A (10-14) slab of barium ruthenium trioxide (space group R-3m) (from the bulk band edges) was studied in ML-DFT-r2SCAN, where its IP equals 4.35 eV.
A (011) slab of Na(SbF$_{6}$)F (space group Pnma) (from the bulk band edges) was studied in ML-DFT-r2SCAN, where its IP equals 10.29 eV.
Within ML-DFT-HSE06, the (110) surface of CrTaO4 (space group C2/m) (from the bulk band edges) is found to have an IP of 7.14 eV.
A (0001) slab of AlGeO$_{3}$ (space group P-31m) (from the bulk band edges) was studied in ML-DFT-HSE06, where its IP equals 6.87 eV.
Within ML-DFT-r2SCAN, the (10-14) surface of SrMnF6 (space group R-3) (from the bulk band edges) is found to have an IP of 9.59 eV.
Within ML-r²SCAN+rVV10, the (010) surface of Ba2CaSb2 (space group P21/c) (from the bulk band edges) is found to have an IP of 3.33 eV.
Within ML-DFT-HSE06, a (0001) slab of SrBiTaO$_{6}$ (space group P-31c) (from the bulk band edges) is found to have an IP of 6.30 eV.
Within ML-DFT-HSE06, a (010) slab of HgBe$_{2}$Se$_{3}$ (space group Cc) (from the bulk band edges) is found to have an IP of 6.11 eV.